Surrogate-model predictions

Compound	Functional	Remark	Work of separation [J/m²]
film of Bi<sub>2</sub>Te<sub>3</sub>(0001) on RbErS<sub>2</sub>(10-11)	ML-r²SCAN+rVV10	-	0.24
film of Zr<sub>5</sub>Si<sub>3</sub>(0001) on trigonal La<sub>2</sub>O<sub>3</sub>(0001)	ML-r²SCAN+rVV10	this method failed a lab check: work of separation	1.81
film of Sr<sub>2</sub>NI(10-14) on SnSe(100) (Pnma)	ML-r²SCAN+rVV10	-	0.74
film of SrBiO<sub>3</sub>(011) on AlGaN<sub>2</sub>(010) [wurtzite (10-10)]	ML-r²SCAN+rVV10	-	1.67